Surrogate-model predictions

surrogate HSE gives N$_\text{O}$–Ag$_\text{Hf}$ in m-hafnium oxide a pair binding energy for neutral pair from neutral constituents (energy cost of separating the pair) of 3.88 eV. estimated HSE predicts that Vac$_\text{Si}$-mediated I$_\text{Si}$ diffusion in silicon (Si) (charge state -1) has a migration barrier of 1.9 eV.